# Output of a DFT surrogate for materials that may not exist (not simulated directly)

ML-r2SCAN+rVV10 run on I41/amd TiO2(101) deposited on Pna21 BiInO3(110) (remark: this method failed a lab check) finished: ideal work of separation = 1.23 J m-2
ML-r2SCAN+rVV10 run on Im-3m Mo(110) deposited on I4mm Pb2ZrTiO6(110) [perovskite (100)] (remark: this method failed a lab check) finished: ideal work of separation = 2.07 J m-2